Estimates, from a fitted model

# ML-estimated electrical resistivity [μΩ-cm]; ML-estimated polycrystalline Young's modulus [gigapascals]; ML-estimated thermal conductivity [W/(m K)]; ML-estimated formation enthalpy [eV per atom]
Ni₀.₈Pd₀.₂ = 6.2 200 123 -0.03
GeMoPt (Pnma, orthorhombic) = 303 190 3.77 -0.30
Hf₇Ge = 122 160 7.8 -0.32
FeIn₂ = 92 100 8.4 0.03
Ta₇H₃C₈ (P6/mmm, hexagonal) = 39.3 390 28.4 -0.47
BaSi₄Au₂ = 88 100 10.4 -0.33
CGa₂PrTi₂ = 102 170 4.31 -0.65
Hf4Rh2S = 250 140 2.75 -0.97
La₀.₇₅Y₀.₂₅ = 78 40 10.8 -0.05
HoSc = 83 70 12.1 -0.10
CeZn₀.₅In₃.₅Pt = 40.6 100 19.5 -0.63
PrZnNi = 60 68 13.7 -0.36
In5Ge2 = 39.5 40 19.7 -0.02
Cu₇Mg₃Ni₃ (P6₃/m, hexagonal) = 7.6 130 100 -0.11
La₃NdV₃Cr₃O₄ = 210 140 3.44 -1.67
Eu₃Si₀.₄Ge₄.₆ = 215 80 2.14 -0.69